Estimates, from a fitted model

Columns: ML-estimated Debye temperature [K]; ML-estimated average atomic volume [Å³]
KVO2, 440 13.84
La3NbBi5, 160 29.2
Sn0.81In0.19Te, 190 31.6
MoTeB, 290 16.89
GdNi4As12 (space group Im-3), 340 17.55
KZr2Se2, 250 23.8
Zn2SiRu, 360 14.08
InAl3C, 440 15.93
ScSi2C, 670 13.81
FCl, 170 20.0
Mo3Re2Al3, 470 14.75
LuNi0.68Si2.8796Ge0.2504, 450 16.35
CsZnF3, 270 17.15
Sc0.84Ir0.828Rh0.072Se, 270 18.66
Pb0.9Bi0.1, 98 30.0
Ni2.44Cu0.2GeTe2, 220 18.71
Sr2CuTe0.26W0.74O6, 370 12.44
Ca3CoPtO6 (space group R-3c), 420 12.11
Be2SiGeP4, 590 16.95
Ti4Tc2O, 410 14.02
SeO, 190 18.76
Lu2W3Ni5, 280 14.95
Eu2TiBi4Pd4, 160 23.4
Ba0.3Sr0.7Au3, 160 22.5